Approximate values from a learned model for possibly hypothetical materials (not first-principles results).

ML-r2SCAN+rVV10 with HSE06 band edges run on P6_3/mmc Ru(10-10)/Cc Cu2SnS3(010) contact (remark: this method failed a lab check) finished: Schottky barrier height for electrons = -0.1 eV
ML-r2SCAN+rVV10 with HSE06 band edges run on I4_1/amd Sn(101)/R-3m B6P(10-11) contact (remark: this method failed a lab check) finished: Schottky barrier height for electrons = 1.6 eV